| Formula | Space group | Case | Functional | Result |
|---|---|---|---|---|
| BaSr2Lu2O6 | I4/mmm | - | ML-r2SCAN meta-GGA | hole mass 1.54 m_e |
| SrAg2O4 | P42/mmc | - | ML-r2SCAN meta-GGA | hole mass 3.2 m_e |
| Li7V5S12 | Cm | - | ML-r2SCAN meta-GGA | hole mass 3.3 m_e |
| Ag2CaSnS4 | I-42m | - | ML-r2SCAN+rVV10 | hole mass 1.10 m_e |
| Mg3In3TaSi2O14 | P321 | carriers: holes | ML-HSE06 with spin-orbit coupling where it matters, averaged at 300 K, over all directions | mean hole mass in HSE06 6.3 mₑ |
| K3In2Te4 | P-1 | - | ML-r2SCAN+rVV10 | hole mass 2.02 m_e |
| C14H18I2N2Tc2 | P21 | - | ML-r2SCAN+rVV10 | hole mass 11.8 m_e |
| Ba4SiSn4GeS12 | Cc | - | ML-r2SCAN+rVV10 | hole mass 2.76 m_e |
| CsZr3NpScTl2F23 | C2/c | - | ML-r2SCAN meta-GGA | hole mass 48 m_e |
| Ni2Mo3O12 | Pbcn | - | ML-r2SCAN+U | hole mass 7.4 m_e |
| ZnAl2SnO6 | I-43m | - | ML-r2SCAN+rVV10 | hole mass 5.0 m_e |
| Ba2AuSb | Fm-3m | - | ML-r2SCAN meta-GGA | hole mass 0.266 m_e |
| MgCd2Se3 | Cc | - | ML-r2SCAN meta-GGA | hole mass 0.99 m_e |
| Sr2Te3O8 | C2/c | - | ML-r2SCAN meta-GGA | hole mass 7.2 m_e |
| BaCaSbI | Pnna | - | ML-r2SCAN+rVV10 | hole mass 1.57 m_e |
| Ga2SiN3 | Cm | - | ML-r2SCAN meta-GGA | hole mass 1.19 m_e |
| K2Co3F8 | C2/m | - | ML-r2SCAN+U | hole mass 20.1 m_e |
| Mn2V3Sn2S10 | C222 | - | ML-r2SCAN meta-GGA | hole mass 3.6 m_e |
| Sr6LaTa2BiO14 | Aea2 | - | ML-r2SCAN+U | hole mass 1.88 m_e |
| C16H10CuN12 | P-1 | - | ML-HSE06 with spin-orbit coupling where it matters, averaged at 300 K, over all directions | mean hole mass in HSE06 12.6 mₑ |
| Li2LaNpO6 | R-3 | - | ML-r2SCAN meta-GGA | hole mass 2.97 m_e |
| TlAcS2 | R-3m | - | ML-r2SCAN+rVV10 | hole mass 0.46 m_e |
| Hf2ON2 | I4/mmm | - | ML-r2SCAN meta-GGA | hole mass 0.68 m_e |
| RbYb2F7 | Cmmm | - | ML-r2SCAN meta-GGA | hole mass 19.4 m_e |
| SrCa2PAs | P4/mmm | - | ML-r2SCAN meta-GGA | hole mass 0.41 m_e |
| Rb5IrCl8 | Cmmm | - | ML-r2SCAN+U+rVV10 | hole mass 13.0 m_e |
| LiCoP3O9 | P212121 | - | ML-r2SCAN+U | hole mass 19.9 m_e |
| BaZn2S2 | P-3m1 | - | ML-r2SCAN meta-GGA | hole mass 0.51 m_e |
| Bi2Ti4O11 | C2/c | - | ML-r2SCAN+U | hole mass 3.09 m_e |
| ordered TlBr0.5Cl0.5 | P4/mmm | - | ML-r2SCAN+rVV10 | hole mass 0.36 m_e |
| Mg2GaSbN4 | Pc | - | ML-r2SCAN+rVV10 | hole mass 1.81 m_e |
| K2Al(CO3)(PO4) | P21/m | - | ML-r2SCAN meta-GGA | hole mass 17.7 m_e |